ML-HSE06 + spin-orbit coupling gives the Si₁₋ₓGeₓ (x = 0.5)/ZnₓCd₁₋ₓSe (x = 0.1875) interface on Ge(110) (remark: this method failed a lab check) a conduction band offset Ec(second layer) − Ec(first layer) of -0.37 eV. ML-HSE06 + spin-orbit coupling gives the InₓAl₁₋ₓAs (x = 0.5)/AlAs₁₋ₓSbₓ (x = 0.6875) interface on In₀.₇₅Al₀.₂₅As(001) (remark: this method failed a lab check) a conduction band offset Ec(second layer) − Ec(first layer) of 0.54 eV. ML-HSE06 + spin-orbit coupling predicts that the ZnₓCd₁₋ₓSe (x = 0.375)/In₀.₂₅Al₀.₆₈₇₅Ga₀.₀₆₂₅As interface on InP(110) (remark: this method failed a lab check) has a conduction band offset Ec(second layer) − Ec(first layer) of 0.63 eV. ML-HSE06 + spin-orbit coupling predicts that the AlAs₁₋ₓSbₓ (x = 0.8125)/In₀.₈₁₂₅Ga₀.₁₈₇₅As₀.₆₂₅P₀.₃₇₅ interface on GaSb(110) (remark: this method failed a lab check) has a conduction band offset Ec(second layer) − Ec(first layer) of -1.33 eV. ML-HSE06 + spin-orbit coupling predicts that the Al₀.₅Ga₀.₅P₀.₅₆₂₅Sb₀.₄₃₇₅/InₓAl₁₋ₓAs (x = 0.25) interface on Si₀.₅Ge₀.₅(001) (remark: this method failed a lab check) has a conduction band offset Ec(second layer) − Ec(first layer) of -0.02 eV. ML-HSE06 + spin-orbit coupling gives the In₀.₆₈₇₅Al₀.₃₁₂₅P₀.₆₂₅Sb₀.₃₇₅/aluminum antimonide interface on InP(110) (remark: this method failed a lab check) a conduction band offset Ec(second layer) − Ec(first layer) of 0.05 eV. ML-HSE06 + spin-orbit coupling predicts that the MgS₁₋ₓSeₓ (x = 0.4375)/Zn₀.₉₃₇₅Mg₀.₀₆₂₅S₀.₇₅Te₀.₂₅ interface on ZnTe(001) (remark: this method failed a lab check) has a conduction band offset Ec(second layer) − Ec(first layer) of -0.62 eV. ML-HSE06 + spin-orbit coupling gives the GaAs₁₋ₓSbₓ (x = 0.8125)/InₓAl₁₋ₓP (x = 0.875) interface on AlSb(001) (remark: this method failed a lab check) a conduction band offset Ec(second layer) − Ec(first layer) of -0.03 eV. ML-HSE06 + spin-orbit coupling predicts that the Si₁₋ₓGeₓ (x = 0.5)/Si₁₋ₓGeₓ (x = 0.59375) interface on Si₀.₂₅Ge₀.₇₅(001) (remark: this method failed a lab check) has a conduction band offset Ec(second layer) − Ec(first layer) of 0.09 eV. ML-HSE06 + spin-orbit coupling gives the cadmium telluride/In₀.₆₈₇₅Al₀.₃₁₂₅As₀.₁₈₇₅Sb₀.₈₁₂₅ interface on CdTe(001) (remark: this method failed a lab check) a conduction band offset Ec(second layer) − Ec(first layer) of -0.33 eV. ML-HSE06 + spin-orbit coupling gives Al0.125Ga0.875P/GaAs0.25P0.75 on Al0.75Ga0.25P(001) (remark: this method failed a lab check) a conduction band offset Ec(second layer) − Ec(first layer) of 0.09 eV. ML-HSE06 + spin-orbit coupling predicts that the AlAs₁₋ₓPₓ (x = 0.75)/ZnSe₁₋ₓTeₓ (x = 0.3125) interface on Zn₀.₈₇₅Cd₀.₁₂₅Se(001) (remark: this method failed a lab check) has a conduction band offset Ec(second layer) − Ec(first layer) of 0.34 eV. ML-HSE06 + spin-orbit coupling predicts that Cd0.625Mg0.375Te/InSb on CdTe(001) (remark: this method failed a lab check) has a conduction band offset Ec(second layer) − Ec(first layer) of -0.77 eV. ML-HSE06 + spin-orbit coupling predicts that the GaAs₁₋ₓSbₓ (x = 0.9375)/Al₀.₆₈₇₅Ga₀.₃₁₂₅As₀.₂₅Sb₀.₇₅ interface on GaAs₀.₆₂₅P₀.₃₇₅(001) (remark: this method failed a lab check) has a conduction band offset Ec(second layer) − Ec(first layer) of -0.15 eV. ML-HSE06 + spin-orbit coupling predicts that In0.8125Ga0.1875As0.875Sb0.125/In0.25Al0.75Sb on InAs(001) (remark: this method failed a lab check) has a conduction band offset Ec(second layer) − Ec(first layer) of 1.31 eV. ML-HSE06 + spin-orbit coupling gives the gallium antimonide/In₀.₈₁₂₅Ga₀.₁₈₇₅As₀.₄₃₇₅Sb₀.₅₆₂₅ interface on AlSb(001) (remark: this method failed a lab check) a conduction band offset Ec(second layer) − Ec(first layer) of -0.53 eV.